A fitted model's guesses for known or invented materials (not calculations):

ML-DFT-r2SCAN gives Te₂C₅Cl₉F₉ (space group Pbca, no. 61) (remark: without LO-TO splitting) a highest-frequency Γ mode without LO–TO splitting of 1278 1/cm. ML-DFT-r2SCAN gives copper(I) arsenide (Cu₃As) (space group Pmmn, no. 59) (remark: without LO-TO splitting) a highest-frequency Γ mode without LO–TO splitting of 218 1/cm. ML-DFT-r2SCAN gives LaRh₃O₆ (space group I4₁/amd, no. 141) (remark: without LO-TO splitting) a highest-frequency Γ mode without LO–TO splitting of 625 1/cm. ML-r2SCAN+rVV10 predicts that SrTh2O5 (space group Pnma) (remark: without LO-TO splitting) has a highest-frequency Γ mode without LO–TO splitting of 626 1/cm.